Machine-learning estimates, not calculations

According to estimated r2SCAN+rVV10, P63/mmc V2AlC(0001) on Pm-3m VTc(110) has a work of separation per unit area of 5.53 J/m2.

According to estimated r2SCAN+rVV10, BP(100) covered by Cs(100) (remark: this method failed a lab check: work of separation) has a work of separation per unit area of 1.69 J/m2.

At the estimated r2SCAN+rVV10 level, SmRh(110) covered by CrO2(101) shows a work of separation per unit area of 3.28 J/m2.

At the estimated r2SCAN+rVV10 level, Pmmn Ag3Sn(100) on Cmcm BaPd(010) shows a work of separation per unit area of 1.2 J/m2.